ML estimates (not simulated directly):

We ran ML-r2SCAN+rVV10 with HSE06 band edges on the P-3m1 CaZn2As2(10-11)/F-43m AlP(100) interface and found that its barrier height for holes going from CaZn2As2 to AlP is 1.22 eV.
When triclinic CdCu2Sn3S11 (P1) is calculated with ML-rev-vdW-DF2, the ΔH_f is -0.29 eV atom⁻¹.
When amorphous Ge28Si24Te20Se28 is calculated with ML-r2SCAN+rVV10 (remark: a learned potential made the glass), the ρ is 4.31 g/cm^3.
We ran ML-r2SCAN and r2SCAN+rVV10 on monoclinic Ca5GeSe6 (C2/m) and found that its high-frequency dielectric constant is 6.17.
We ran ML-r2SCAN on K3Rb3Hg2F16 (C2/c) and found that its hole mass is 19.2 m₀.
We ran ML-r2SCAN+rVV10 on orthorhombic Sr5Sb2Co (Fmm2) and found that its bulk elastic modulus is 30.1 GPa.
When La12.1Al11Hf11Nb2.6O63.2 glass is calculated with ML-r2SCAN+rVV10 (remark: a learned potential made the glass), the ρ is 6.37 g/cm^3.
When a neutral oxygen vacancy in monoclinic Ba3ZnCoO6 (C2/c) (O-rich) is calculated with ML-r2SCAN+U, the E_form is 2.16 eV.
We ran ML-r2SCAN with HSE06 band edges on nitrogen incorporated on the phosphorus sublattice in orthorhombic AlSiP3 (Pnma) (in the growth that favours it most) (remark: further charges may be stable) and found that its formation energy with the Fermi level at midgap is 1.91 eV.
When monoclinic Ce2U2Zn3CoO12 (C2) (at 300 K) is calculated with ML-r2SCAN+U, the lattice contribution to thermal conductivity in the isotopically pure limit is 3.03 W/(m·K).
When amorphous Si68La27Ta5 oxide is calculated with an ML model of a learned potential, the ρ is 3.66 g/cm^3.
When hydrogen incorporated on the oxygen sublattice in rhombohedral NaNbO3 (R-3) is calculated with ML-HSE06 (remark: further charges may be stable), the E(1-/0) - E_VBM is 4.62 eV.